Estimated by a model fitted to DFT

At the ML-estimated r2SCAN+rVV10 level, trigonal ZrTe2(0001) covered by cubic Co2MnGa(100) shows a work of separation of 1.47 J/m².
At the ML-estimated r2SCAN+rVV10 level, hexagonal AlB2(10-11) covered by α-Ti3SiC2(0001) shows a work of separation of 4.26 J/m².
At the ML-estimated r2SCAN+rVV10 level, W(110) on Mg-ended MgB2(0001) (aluminium diboride structure) (remark: this method has passed no lab check, and failed one on pairs that react) shows a work of separation of 3.17 J/m².
At the ML-estimated r2SCAN+rVV10 level, cubic Rb2O(100) covered by cubic TbHg(100) (remark: this method failed a lab check: work of separation) shows a work of separation of 0.95 J/m².
According to ML-estimated r2SCAN+rVV10, rhombohedral LiRhO2(10-14) covered by orthorhombic Ag3Sn(100) (remark: this method failed a lab check: work of separation) has a work of separation of 1.43 J/m².
According to ML-estimated r2SCAN+rVV10, Cmce Ga(001) on Pm-3m TiIr3(100) has a work of separation of 4.39 J/m².
According to ML-estimated r2SCAN+rVV10, Pm-3m NiAl(110) on P3121 Te(10-10) (remark: this method failed a lab check: work of separation) has a work of separation of 1.34 J/m².
At the ML-estimated r2SCAN+rVV10 level, Ccce AuSn4(110) on R-3 Y6WO12(01-12) (remark: this method failed a lab check: work of separation) shows a work of separation of 1.01 J/m².
According to ML-estimated r2SCAN+rVV10, B35 CoSn(10-10) covered by tetragonal TaMoN(001) has a work of separation of 1.9 J/m².
At the ML-estimated r2SCAN+rVV10 level, I4/mcm Ta2Ni(211) on R-3m Bi(0001) shows a work of separation of 2.15 J/m².
According to ML-estimated r2SCAN+rVV10, trigonal Tm2O2S(01-11) covered by tetragonal CuAu(101) (remark: this method failed a lab check: work of separation) has a work of separation of 1.2 J/m².
According to ML-estimated r2SCAN+rVV10, Pm-3m Cu3Au(100) on Pm-3m CoGa(110) has a work of separation of 3.28 J/m².